# Output of a DFT surrogate for possibly hypothetical materials (not calculations)

With ML-r²SCAN+rVV10, we obtain for amorphous In61Si25Zn11Sn3 oxide (remark: a learned potential made the glass) an E-modulus of 96 GPa.
With ML-HSE06 + SOC, we obtain for the In0.1875Ga0.8125As0.625P0.375/Al0.25Ga0.75As0.8125P0.1875 heterojunction on a (001) GaAs substrate (remark: this method failed a lab check) a ΔEv (first layer relative to the second layer) of 0.07 eV.
With ML-r²SCAN+rVV10, we obtain for a-Sb24Si25Se51 (remark: a learned potential made the glass) an E-modulus of 18.3 GPa.
Calculations on orthorhombic WTi3Yb2O12 (space group Cmmm) with ML-r²SCAN+U yield a bulk modulus B of 200 GPa.